Estimates, from a fitted model

Table. ML-estimated nanoindentation hardness [GPa].
ScO2 = 10.4
Sm2Sc4Tl35 = 0.70
Rh0.978Ru0.026Pt0.006Ni0.0057Ir0.0003As = 7.3
Y6ZnAl7Fe2Ni4 = 7.1
Ru0.8633Re0.0267Os0.08Ir0.03As2 = 9.9
V2InC = 5.5
CuBi3 = 1.28
Ti3SiGe2 = 10.5
Yb12Se = 0.437
Cu0.05As1.9Pt2.7Ir0.2 = 4.50
cubic Sc2Si3 (I-43d) = 7.5
BaZn6 = 3.54
Ga2Si6Zn3O18 = 9.6
CeP6 = 5.3
Zn2Sb11 = 1.70
Y0.96Ca0.04CrO3 = 13.7